Surrogate-model predictions

ML-predicted r2SCAN gives migration of interstitial platinum in Cu2O [Pn-3m] (cuprite, charge 0) a kinetic barrier to long-range diffusion of 0.83 eV.
ML-estimated HSE06 predicts that interstitial Mo in the +3 charge state in ZnO [P63mc] (wurtzite) has a rate-limiting migration barrier of 1.29 eV.
estimated HSE06 gives the +3 state of Mn atom at an interstitial site in YOF [R-3m] (rhombohedral) a migration enthalpy of 1.5 eV.
surrogate HSE06 predicts that interstitial I atoms in charge state +3 in θ-Al2O3 has a migration barrier of 1.23 eV.
ML-HSE06 gives Mg on Zn moving with a neighbouring V_Zn [-2] in ZnTe (zinc-blende) an energy barrier for diffusion (excluding formation) of 1.35 eV.
ML-r2SCAN predicts that P_int [+3] in Si3N4 (β-phase) has an activation energy for migration of 0.67 eV.
estimated HSE06 predicts that diffusing Cr interstitials carrying total charge +2 in HfO2 (monoclinic) has an activation energy for migration of 2.95 eV.
ML-HSE06 gives the interstitial Fe atom with charge +4 in anatase TiO2 a migration barrier of 1.03 eV.
ML-estimated r2SCAN gives Sn migration by the vacancy mechanism in TaC [Fm-3m] (rock-salt, on Ta's site, paired with a vacancy of Ta) a migration energy of 4.84 eV.
ML-HSE06 predicts that the interstitial Ru atom in charge state 0 in ZrO2 (monoclinic) has an energy barrier for diffusion (excluding formation) of 2.48 eV.
estimated r2SCAN gives interstitial palladium diffusion in AlN [P63mc] (wurtzite, charge +2) a migration energy of 1.57 eV.
ML-predicted HSE06 predicts that Ta_i^+1 in Ga2O3 (β-phase) has a hopping barrier for long-range diffusion of 1.3 eV.
ML-predicted r2SCAN predicts that Te_O–V_O pair in the 0 charge state in ZrSiO4 (zircon-type) has a migration barrier of 4.28 eV.
ML-predicted r2SCAN gives Ru in interstitial configuration carrying total charge +3 in SiC (4H) a migration barrier of 2.91 eV.
ML-predicted r2SCAN gives Nb(i) in the +5 charge state in bixbyite Sc2O3 a migration energy of 2.28 eV.
ML-estimated r2SCAN predicts that Cr(i) [+2] in diamond has a migration barrier of 2.57 eV.
ML-estimated r2SCAN gives Cl(i) carrying total charge -1 in bixbyite Y2O3 a kinetic barrier to long-range diffusion of 1.64 eV.
estimated r2SCAN gives the 0 state of diffusing Ge interstitials in WS2 (bulk 2H) a migration energy of 1.09 eV.
ML-r2SCAN predicts that Ru on interstitial sites in the +3 charge state in garnet Y3Al5O12 has a diffusion barrier of 1.36 eV.
ML-predicted r2SCAN gives the +3 state of Ru in interstitial configuration in bulk 2H-MoS2 an activation energy for migration of 1.43 eV.
surrogate r2SCAN gives interstitially diffusing Ru carrying total charge +3 in germanium a long-range migration barrier of 0.98 eV.
ML-predicted r2SCAN gives interstitial germanium diffusion in BeO [P63mc] (wurtzite, charge 0) a migration barrier of 1.04 eV.
estimated r2SCAN predicts that Zr in interstitial configuration [+1] in AlAs (zinc-blende) has a long-range migration barrier of 2.2 eV.
ML-r2SCAN predicts that the Br interstitial carrying total charge +3 in silicon has a migration barrier of 1.89 eV.